Values estimated by a neural network for possibly hypothetical materials (not simulated directly):

When amorphous Si64Mg29La7 oxide is calculated with ML-DFT-r2SCAN (remark: a learned potential made the glass), the dielectric constant κ (static) is 6.9.
When amorphous Ge25Si10Te65 is calculated with ML-r²SCAN+rVV10 (remark: a learned potential made the glass), the Young's modulus E is 21 GPa.
When NbCo2Pt (space group I4/mmm) is calculated with ML-DFT-r2SCAN, the G is 110 GPa.
When amorphous germanium-arsenic-antimony-tellurium (9 at.% Ge, 50 at.% As, 8 at.% Sb and 33 at.% Te) is calculated with ML-r²SCAN+rVV10 (remark: a learned potential made the glass), the formation energy E_f is 0.1 eV/atom.
We ran ML-DFT (LDA) on the (001) tetragonal Ga2Ir2Sr surface (space group I4/mmm, No. 139) and found that its workfunction is 2.4 eV.
We ran ML-G0W0 with spin-orbit coupling on rhombohedral Fe3Ti2As2 (space group R3m, No. 160) and found that its estimated energy gap is 0.8 eV.
When monoclinic AgMgYCaO8 (space group P2, No. 3) is calculated with ML-DFT-HSE06, the estimated energy gap is 2.6 eV.
We ran ML-r²SCAN with hybrid band edges on amorphous B0.8Hf0.2O1.37N0.15 on top of 1L WSe2 (remark: a learned potential made the glass; this method failed a lab check) and found that its ΔEc (B0.8Hf0.2O1.37N0.15 minus WSe2) is 2.1 eV.
We ran ML-r²SCAN+rVV10 with HSE06 band edges on monoclinic TaAs2(20-1) deposited on hexagonal AlN(0001)A, coincidence cell 3 (remark: this method failed a lab check) and found that its electron barrier height is 2.4 eV.
We ran ML-r²SCAN with HSE06 band edges on interstitial Ni in trigonal Ta4Ni5O15 (space group P-3m1, No. 164) (remark: further charges may be stable) and found that its ε(0/+) − Ev is 3.3 eV.
When orthorhombic MoTiTa2O6 (space group Fmm2, No. 42) is calculated with ML-r²SCAN+U, the estimated energy gap is 0.6 eV.
We ran ML-r²SCAN+rVV10 on triclinic Si18H16FAs (space group P-1, No. 2) and found that its electron band mass is 1.2 m_0.